Estimates for ideal, clean interfaces

Task: estimate the surrogate r²SCAN+rVV10 result for a Mo3Ge(110)/Bi2Ir2O7(100) stack.
Answer: separation work 3.8 J/m²

Q: What does surrogate r²SCAN+rVV10 give for P6/mmm HfB2(0001) on Cmcm CaAg(010)?
A: The separation work is 2.6 J/m².

Q: What does surrogate r²SCAN+rVV10 give for a cubic TaN(100)/CdSiAs2(101) stack (remark: this method failed a lab check: work of separation)?
A: The separation work is 0.6 J/m².

Task: estimate the surrogate r²SCAN+rVV10 result for P-3m1 TiTe2(0001) on R-3m AgScO2(0001) (remark: this method failed a lab check: work of separation).
Answer: separation work 1 J/m²

Task: estimate the surrogate r²SCAN+rVV10 result for a LaCuO3(01-12)/IrO2(100) stack.
Answer: separation work 2.5 J/m²

Task: estimate the surrogate r²SCAN+rVV10 result for a NbRh3(110)/TiB2(0001) stack.
Answer: separation work 6.1 J/m²

Q: What does surrogate r²SCAN+rVV10 give for P4/mmm FePt(001) on Pm-3m CoAl(110)?
A: The separation work is 4.5 J/m².

Task: estimate the surrogate r²SCAN+rVV10 result for P63/mmc Mg(0001) on P-3m1 Co2AlSi2(11-20).
Answer: separation work 2.1 J/m²

Q: What does surrogate r²SCAN+rVV10 give for a cubic TaN(100)/RbH(110) stack (remark: this method failed a lab check: work of separation)?
A: The separation work is 0.8 J/m².

Q: What does surrogate r²SCAN+rVV10 give for a WB(112)/LuMg(110) stack?
A: The separation work is 3.4 J/m².

Q: What does surrogate r²SCAN+rVV10 give for C2/m Zn2V2O7(110) on I4/mcm SrS2(112)?
A: The separation work is 0.9 J/m².

Q: What does surrogate r²SCAN+rVV10 give for a TbMg(110)/PtGe2(101) stack?
A: The separation work is 2.7 J/m².

Task: estimate the surrogate r²SCAN+rVV10 result for a Nb3Au(100)/Zr3GeO8(001) stack (remark: this method failed a lab check: work of separation).
Answer: separation work 2.3 J/m²

Q: What does surrogate r²SCAN+rVV10 give for a ZrN(100)/Mo3Te4(10-11) stack?
A: The separation work is 1.5 J/m².

Task: estimate the surrogate r²SCAN+rVV10 result for a Li(110)/ScNiBi(110) stack (remark: this method failed a lab check: work of separation).
Answer: separation work 1.4 J/m²

Q: What does surrogate r²SCAN+rVV10 give for a TiS2(0001)/CrGeTe3(0001) stack?
A: The separation work is 0.3 J/m².

Q: What does surrogate r²SCAN+rVV10 give for a TiAl(001)/Ir3Si4(100) stack?
A: The separation work is 4.5 J/m².

Q: What does surrogate r²SCAN+rVV10 give for a W2B(101)/GaAs(100) stack (remark: this method failed a lab check: work of separation)?
A: The separation work is 2.7 J/m².

Task: estimate the surrogate r²SCAN+rVV10 result for a Ru2Si(010)/GeS(001) stack (remark: this method failed a lab check: work of separation).
Answer: separation work 1.8 J/m²

Task: estimate the surrogate r²SCAN+rVV10 result for a LaSe(100)/Ba2CaWO6(110) stack (remark: this method failed a lab check: work of separation).
Answer: separation work 1.7 J/m²

Q: What does surrogate r²SCAN+rVV10 give for a Cu6Sn5(001)/TiRu(110) stack?
A: The separation work is 3 J/m².

Q: What does surrogate r²SCAN+rVV10 give for a TiW(100) [bcc (100)]/Ba2HfS4(001) stack (remark: this method failed a lab check: work of separation)?
A: The separation work is 1.3 J/m².

Q: What does surrogate r²SCAN+rVV10 give for a MgPdF6(0001)/Fe2O3(0001) stack?
A: The separation work is 1.3 J/m².

Q: What does surrogate r²SCAN+rVV10 give for P-42m AgIn5Se8(001) on P4/nmm LaOBr(001)?
A: The separation work is 0.4 J/m².

Task: estimate the surrogate r²SCAN+rVV10 result for a MgRh2O4(110)/BaZrO3(110) stack.
Answer: separation work 3 J/m²

Q: What does surrogate r²SCAN+rVV10 give for a cubic PbTiO3(100)/hexagonal MoS2(0001) stack?
A: The separation work is 0.8 J/m².

Q: What does surrogate r²SCAN+rVV10 give for a film of Re(0001) on MgO(001) (remark: this method failed a lab check: a work of adhesion's change between two substrates)?
A: The ideal work of separation (W_sep) is 0.9 J/m².

Q: What does surrogate r²SCAN+rVV10 give for a B6O(01-12)/cubic ZnS(100) stack?
A: The separation work is 2.5 J/m².

Q: What does surrogate r²SCAN+rVV10 give for a ScGe2(010)/NbC(100) stack?
A: The separation work is 1.9 J/m².

Q: What does surrogate r²SCAN+rVV10 give for an Ac(100)/Ba2BiSbO6(01-12) stack (remark: this method failed a lab check: work of separation)?
A: The separation work is 1 J/m².

Q: What does surrogate r²SCAN+rVV10 give for a ScNi2(111)/TiSi2(001) (Cmcm) stack?
A: The separation work is 3.9 J/m².

Task: estimate the surrogate r²SCAN+rVV10 result for a Ni3N(0001)/V5Si3(110) stack.
Answer: separation work 5.1 J/m²